crystal  theory  remark  E [GPa]
amorphous W₇₄C₂₆ (at.%, 2.505 g/cc)  ML-r2SCAN+rVV10  a learned potential made the glass  320
amorphous (In₂O₃)₀.₂₉₉(ZnO)₀.₃₉(SnO₂)₀.₃₁₂  ML-r2SCAN+rVV10  a learned potential made the glass  110
amorphous (Ta₂O₅)₀.₅₅(La₂O₃)₀.₄₅  ML-r2SCAN+rVV10  a learned potential made the glass  85
amorphous (TeO₂)₀.₇₆₅(Ta₂O₅)₀.₂₃₅  ML-r2SCAN+rVV10  a learned potential made the glass  61